According to ML-r2SCAN+rVV10, Pm-3m RuAl(100) on Fm-3m ThP(100) has a shortest film–substrate distance of 2.33 Å.

According to ML-r2SCAN+rVV10, Fm-3m LiBr(110) on C2/m Ta2Te3(20-1) has a shortest film–substrate distance of 3.31 Å.

At the ML-r2SCAN+rVV10 level, hexagonal NiAs(10-11) deposited on rhombohedral Ga7Te10(01-12) shows a shortest film–substrate distance of 2.36 Å.

According to ML-r2SCAN+rVV10, R-3m CdCl2(0001) on P63/mmc BN(0001), fit 2 has a shortest film–substrate distance of 3.39 Å.